Surrogate-model predictions

surrogate DFT-HSE06 gives Sr migration by the interstitial mechanism in SnO2 [P42/mnm] (rutile, charge +2) a migration barrier of 0.68 eV.
ML-estimated DFT-HSE06 gives Au diffusing interstitially in cuprite Cu$_2$O (singly positive) a migration barrier of 0.56 eV.
surrogate DFT-r2SCAN gives Hf diffusing interstitially in rhombohedral YOF (net charge 0) a migration barrier of 1.8 eV.
ML-DFT-r2SCAN gives migration of the $\mathrm{Fe_{Ni}}$–$\mathrm{V_{Ni}}$ pair in fluorite-type NiSi$_2$ a migration barrier of 3.82 eV.